PrSnSbS6 (space group P312) by ML-r²SCAN -> electronic polarisability 36.2 Å³ per formula unit
CaGa2As2(10-14) (R-3m) on top of 4H SiC(0001)B, lattice match 3 by ML-r2SCAN+rVV10 -> interface dipole -0.73 eV
Bi2Te2S (space group R3m) by ML-r2SCAN+rVV10 shifted to the HSE06 gap -> direct absorption at 589 nm 45.7 per μm
CaF2(110) (Fm-3m) on top of RbPrSe2(0001) (R-3m), lattice match 3 by ML-r2SCAN+rVV10 -> interface dipole 1.11 eV
C14H20MnN18S2 (space group P-1) by ML-r2SCAN+rVV10 -> elastic constant (C13) 12 GPa
Ba8RhPtAg2 (space group P2/m) by ML-r²SCAN -> interband ε2 (3 eV) 4.82
Cu2BeSiS4 (space group I-42m) by ML-r²SCAN -> mean longitudinal polar phonon 59.4 meV
Si16NiBi13Te36Ir3 (space group P-1), T = 300 K by ML-r²SCAN -> lattice thermal diffusivity 0.87 mm²/s
AgGaSiO4 (space group R3c) by ML-r²SCAN -> r2SCAN gap without the coupling 2.68 eV
Sr2In2O5(100) (Ima2) on a GaPO4(0001) (P3121) substrate, lattice match 2 by ML-r2SCAN+rVV10 with HSE06 band edges -> conduction offset (film less substrate) -1.10 eV
Ce2CoPN (space group P21/m) by ML-r²SCAN -> net magnetic moment 0.172 μB/atom
RuAl(110) on Si2N2O(110) (sinoite structure) by ML-r2SCAN+rVV10 (remark: this method failed a lab check) -> contact angle 103 degrees
Cu2MoS4 (copper(I) tetrathiomolybdate) (space group I-42m), T = 300 K by ML-r²SCAN -> lattice thermal conductivity (c) 1.98 W/(m K)
Sr3PbSn2S9 (space group I-42d) by ML-r2SCAN shifted to the HSE06 gap -> refractive index at 589 nm (along c) 2.70
HfZrZn17 (space group R3m) by ML-r²SCAN -> interband ε2 (0.75 eV) 52
Zr6AgSb12As2Au9 (space group P-4m2) by ML-r²SCAN -> daylight through a 10 nm film 19.0 %